RuAl/Si(111) contact
functional: ML-r2SCAN meta-GGA
interfacial energy γ: 0.2 J/m²

TaAl₃/GaN(101̄0) contact
functional: ML-r2SCAN meta-GGA
interfacial energy γ: 0.9 J/m²

HfN/N-terminated diamond(001) contact
functional: ML-r2SCAN meta-GGA
interfacial energy γ: 1.9 J/m²

Ni₂Ga₃/β-Ga₂O₃(100) contact
functional: ML-r2SCAN meta-GGA
interfacial energy γ: 1.6 J/m²

PtTe₂/diamond(111) contact
functional: ML-r2SCAN meta-GGA
interfacial energy γ: 3.6 J/m²

RhTe₂/AlN(0001̄) contact
functional: ML-r2SCAN meta-GGA
interfacial energy γ: 2.0 J/m²

RhTe on Si(001), with segregated N
functional: ML-r2SCAN meta-GGA
interfacial energy γ: -0.3 J/m²

TiIr₃/GaSb(110) contact
functional: ML-r2SCAN meta-GGA
interfacial energy γ: 0.8 J/m²

Pt2Ga3 on InP(001)
functional: ML-r2SCAN meta-GGA
interfacial energy γ: 0.8 J/m²

TiRh₃/CdS(0001) contact
functional: ML-r2SCAN meta-GGA
interfacial energy γ: 0.3 J/m²

Gd₃Si₅/3C-SiC(001) contact
functional: ML-r2SCAN meta-GGA
interfacial energy γ: 1.9 J/m²

VNi₂Ga/GaAs(110) contact
functional: ML-r2SCAN meta-GGA
interfacial energy γ: 0.8 J/m²